- C15 Laves phase CeIr2(211): ML-GGA-PBEsol workfunction 3.82 eV
- InBiTe3 (Cc, no. 9), Te on the In site: ML-HSE06 hybrid DFT (remark: further charges may be stable) acceptor ionization energy (0/-) 0.57 eV
- ordered AuCd0.5Zn0.5(001) (P4/mmm, no. 123): ML-r2SCAN meta-GGA workfunction 4.03 eV
- GaCrNbO6 (P4_2nm, no. 102): ML-GW (G0W0 from r²SCAN) predicted energy band gap 1.06 eV
- bcc Ta(111)/α-SeO2(100): ML-r²SCAN+rVV10 with HSE06 band edges (remark: this method failed a lab check) Φ_Bn 2.07 eV
- ferroelectric orthorhombic HfO2(110) covered by rhombohedral Ba2BiSbO6(10-14), lattice match 2: ML-r²SCAN+rVV10 with HSE06 band edges VBM of the film relative to the substrate 1.73 eV
- In0.375Ga0.625P/ZnS0.6875Se0.125Te0.1875 on Si0.65625Ge0.34375(110): ML-HSE06 + SOC (remark: this method failed a lab check) VBM of the first layer relative to the second layer 0.45 eV
- Mg7Sn2(0001) (R-3m, no. 166): ML-r2SCAN meta-GGA surface energy γ 0.50 J/m²
- SrZr(PO4)2 (P-1), Nb on Zr's site: ML-r²SCAN with HSE06 band edges (remark: further charges may be stable) acceptor ionization energy (0/-) 4.71 eV
- Y12Cr12Sn3Sb (P21/c), neutral Sb vacancy, Sb-rich: ML-r2SCAN meta-GGA defect formation enthalpy ΔH_f 3.87 eV
- RhPd4Pt5 (P4/mmm): ML-r2SCAN meta-GGA enthalpy of formation -0.03 eV atom⁻¹
- Hf2Al3C4(0001) (P6_3/mmc, no. 194): an ML model of the study of adsorption in HSE06 (starting from r²SCAN's structures) oxygen adsorption energy calculated with the HSE06 hybrid functional -1.38 eV